According to ML-DFT (r2SCAN), LiBS$_2$ (10-11) (space group R-3c, #167) has an ionization potential of 6.1 eV.

At the ML-r²SCAN+rVV10 level, Fr$_2$BiCuCl$_6$ (111) (space group Fm-3m, #225) shows an ionization potential of 4.5 eV.

At the ML-DFT (r2SCAN) level, Mg$_6$Ge$_2$C (110) (space group Immm, #71) shows an ionization potential of 3.2 eV.

At the ML-r²SCAN+rVV10 level, the (110) surface of KRbIn2Se4 (space group P4/mcc) shows an ionization potential of 3.7 eV.

According to ML-r²SCAN+rVV10, the (010) surface of Cs3Cd2VS6 (space group C2/c) has an ionization potential of 4.4 eV.

According to ML-DFT (r2SCAN), CsSb(PO$_4$)$_2$ (0001) (space group P-3, #147) has an ionization potential of 5.8 eV.

According to ML-r²SCAN+rVV10, NdLuSc$_2$O$_6$ (010) (space group Pmn2$_1$, #31) (remark: 4f levels left out) has an ionization potential of 5.9 eV.

At the ML-DFT (r2SCAN) level, NiHf$_3$S$_6$ (101) (space group Pnma, #62) shows an ionization potential of 5.0 eV.

According to ML-DFT (r2SCAN), TlAg$_2$NS$_4$ (101) (space group I-42m, #121) has an ionization potential of 4.9 eV.

According to ML-DFT (r2SCAN), Mg$_5$Ta$_4$O$_{15}$ (11-20) (space group P-3m1, #164) has an ionization potential of 6.8 eV.

According to ML-DFT (r2SCAN), the (121) surface of GdScS3 (space group Pnma) has an ionization potential of 6.2 eV.

At the ML-r²SCAN+rVV10 level, the (001) surface of C6H8N2O2 (space group P21/c) shows an ionization potential of 5.6 eV.